# Neural-network predictions

| compound | symmetry | system | method | remark | result |
|---|---|---|---|---|---|
| Zn0.0625Cd0.9375Te/CdTe on CdTe(001) | - | - | ML-HSE06 + SOC | this method failed a lab check | hole barrier from Zn0.0625Cd0.9375Te into CdTe 0.01 eV |
| LiLu2AlSiB4 | P-4 | - | ML-DFT (r2SCAN) | - | elastic shear modulus 110 GPa |
| MgZn3O4 | Pmn21 | F on O's site | ML-r2SCAN with HSE06 band edges | further charges may be stable | (1+/0) charge transition level above the VBM 3.19 eV |
| trigonal Tl2IF | P31c | - | ML-r2SCAN+rVV10 | - | ΔHf -1.25 eV/atom |